At the ML-r²SCAN+rVV10, quasi-harmonic to first order level, As (R-3m) shows a r²SCAN orientation-averaged coefficient of linear thermal expansion at 300 K of 12.7 ppm/K. At the ML-r2SCAN level, CaPbTi₂O₆ (Pmc2₁, No. 26) shows a mean linear CTE at 300 K of 8.9 ppm/K. According to ML-r2SCAN, BeB₂C₂ (I-42d, No. 122) has a mean linear CTE at 300 K of 3.4 ppm/K. At the ML-r2SCAN level, mercury(II) tellurite (Pbca, No. 61) shows a mean linear CTE at 300 K of 14.0 ppm/K. At the ML-r2SCAN level, Ag₂FeAlO₄ (P-3m1, No. 164) shows a mean linear CTE at 300 K of 7.4 ppm/K. At the ML-r²SCAN+U level, CuFeO2 (P63/mmc) shows a mean linear CTE at 300 K of 6.0 ppm/K. At the ML-r²SCAN, quasi-harmonic to first order level, K₃Te₄ (I4/mmm, No. 139) shows a r²SCAN orientation-averaged coefficient of linear thermal expansion at 300 K of 30.3 ppm/K. At the ML-r²SCAN+rVV10 level, Be4TeSe3 (R3m) shows a mean linear CTE at 300 K of 7.5 ppm/K. At the ML-r²SCAN, quasi-harmonic to first order level, palladium monogermanide (Imm2, No. 44) shows a r²SCAN orientation-averaged coefficient of linear thermal expansion at 300 K of 13.0 ppm/K. According to ML-r²SCAN, quasi-harmonic to first order, Ca₃P₂S₈ (P-3m1, No. 164) has a r²SCAN orientation-averaged coefficient of linear thermal expansion at 300 K of 19.4 ppm/K. According to ML-r²SCAN, quasi-harmonic to first order, LaScCu₄P₃ (I4/mmm, No. 139) has a r²SCAN orientation-averaged coefficient of linear thermal expansion at 300 K of 15.9 ppm/K. According to ML-r²SCAN, quasi-harmonic to first order, V₄Ru₅Ga (I-4, No. 82) has a r²SCAN orientation-averaged coefficient of linear thermal expansion at 300 K of 7.5 ppm/K.